Machine-learning estimates, not calculations

According to estimated r2SCAN+rVV10, LiPb(11-20) (R-3m)/TiO(201) (C2/m) has a work per unit area to separate the interface into two free surfaces of 1.52 J/m2.
At the estimated r2SCAN+rVV10 level, the Pd(001)/N-ended TaN(0001) (tungsten carbide structure) interface (remark: this method has passed no lab check, and failed one on pairs that react) shows a reversible work per unit area to separate the interface into two free surfaces of 2.58 J/m2.
At the estimated r2SCAN+rVV10 level, Fm-3m TiC(100) on Pm-3n Mo3Si(100) shows a work per unit area to separate the interface into two free surfaces of 2.78 J/m2.
According to estimated r2SCAN+rVV10, F-43m ZnTe(111)A on P21/c Ba2Bi2O5(10-1) has a work per unit area to separate the interface into two free surfaces of 0.65 J/m2.
At the estimated r2SCAN+rVV10 level, Sn(100) (I4<sub>1</sub>/amd)/Bi<sub>2</sub>Te<sub>2</sub>Se(0001) (R-3m) (remark: this method failed a lab check: work of separation) shows a work per unit area to separate the interface into two free surfaces of 0.36 J/m2.
According to estimated r2SCAN+rVV10, Ti<sub>5</sub>Si<sub>4</sub>(100) (P4<sub>1</sub>2<sub>1</sub>2)/Sn(110) (I4<sub>1</sub>/amd) has a work per unit area to separate the interface into two free surfaces of 2.29 J/m2.
According to estimated r2SCAN+rVV10, BaMoO<sub>3</sub>(100) (Pm-3m)/PdS<sub>2</sub>(001) (Pbca) (remark: this method failed a lab check: work of separation) has a work per unit area to separate the interface into two free surfaces of 1.49 J/m2.
According to estimated r2SCAN+rVV10, CaAg(111) (Cmcm)/V<sub>2</sub>C(110) (Pbcn) has a work per unit area to separate the interface into two free surfaces of 2.15 J/m2.
According to estimated r2SCAN+rVV10, TaB<sub>2</sub>(10-11) (P6/mmm)/CaCl<sub>2</sub>(110) (Pnnm) (remark: this method failed a lab check: work of separation) has a work per unit area to separate the interface into two free surfaces of 0.43 J/m2.
At the estimated r2SCAN+rVV10 level, ScS(100) (Fm-3m)/Fe(100) (Im-3m) shows a work per unit area to separate the interface into two free surfaces of 2.03 J/m2.
According to estimated r2SCAN+rVV10, TaO<sub>2</sub>(110) (P4<sub>2</sub>/mnm)/XeF<sub>3</sub>(10-1) (P2<sub>1</sub>/c) (remark: this method failed a lab check: work of separation) has a work per unit area to separate the interface into two free surfaces of 2.89 J/m2.
At the estimated r2SCAN+rVV10 level, YSi(111) (Cmcm)/VB<sub>2</sub>(10-12) (P6/mmm) shows a work per unit area to separate the interface into two free surfaces of 2.87 J/m2.
At the estimated r2SCAN+rVV10 level, Cu<sub>2</sub>WS<sub>4</sub>(001) (I-42m)/K<sub>2</sub>O(111) (Fm-3m) shows a work per unit area to separate the interface into two free surfaces of 0.33 J/m2.
At the estimated r2SCAN+rVV10 level, Ti<sub>3</sub>AlC(100) (Pm-3m)/Pt<sub>2</sub>Ge<sub>3</sub>(100) (Pnma) shows a work per unit area to separate the interface into two free surfaces of 3.66 J/m2.
According to estimated r2SCAN+rVV10, ScGe(010) (Cmcm)/SnTe(110) (Fm-3m) (remark: this method failed a lab check: work of separation) has a work per unit area to separate the interface into two free surfaces of 1.11 J/m2.
According to estimated r2SCAN+rVV10, Pt(100) (Fm-3m)/MgAg(111) (Pm-3m) has a work per unit area to separate the interface into two free surfaces of 3.95 J/m2.
According to estimated r2SCAN+rVV10, Fm-3m Ir(100) on P6/mmm LaZn5(11-21) has a work per unit area to separate the interface into two free surfaces of 4.51 J/m2.
At the estimated r2SCAN+rVV10 level, Cu<sub>3</sub>Sn(100) (Pmmn)/Fe(110) (Im-3m) shows a work per unit area to separate the interface into two free surfaces of 3.5 J/m2.
According to estimated r2SCAN+rVV10, TmAu(100) (Pm-3m)/CsS(101) (Immm) (remark: this method failed a lab check: work of separation) has a work per unit area to separate the interface into two free surfaces of 0.99 J/m2.
At the estimated r2SCAN+rVV10 level, Ni<sub>3</sub>B(010) (Pnma)/TmTl(111) (Pm-3m) shows a work per unit area to separate the interface into two free surfaces of 3.63 J/m2.
According to estimated r2SCAN+rVV10, Im-3m Ir3Ge7(100) on P4/nmm CaHBr(001) (remark: this method failed a lab check: work of separation) has a work per unit area to separate the interface into two free surfaces of 0.27 J/m2.
According to estimated r2SCAN+rVV10, SrF<sub>2</sub>(110) (Fm-3m)/K<sub>2</sub>S(110) (Fm-3m) has a work per unit area to separate the interface into two free surfaces of 0.48 J/m2.
At the estimated r2SCAN+rVV10 level, Pb(100) (Fm-3m)/YB<sub>12</sub>(110) (Fm-3m) shows a work per unit area to separate the interface into two free surfaces of 1.47 J/m2.
At the estimated r2SCAN+rVV10 level, the Bi(0001)/OsO<sub>2</sub>(101) (rutile structure) interface (remark: this method has passed no lab check, and failed one on pairs that react) shows a reversible work per unit area to separate the interface into two free surfaces of 0.92 J/m2.